Formula & Symmetry & Theory & Remark & Result \\
\hline
cubic RhNi3Si8 & Pm-3m & ML-r²SCAN, quasi-harmonic to first order & - & mean linear thermal expansion at 300 K by r2SCAN 9.1 10⁻⁶/K \\
amorphous W0.46P0.25Y0.15Al0.14 & - & ML-r2SCAN & a learned potential made the glass & formation energy -0.25 eV/atom \\
orthorhombic Sr3V2Cu2Rh4Au4(108) surface & Amm2 & an ML model of the study of adsorption in HSE06 (starting from r²SCAN's structures) & - & adsorption energy of O by HSE06 -1.19 eV \\
Si0.84375Ge0.09375Sn0.0625/Si0.0625Ge0.9375 on GaAs(110) & - & ML-HSE06 + SOC & this method failed a lab check & hole barrier from the first layer into the second -0.41 eV \\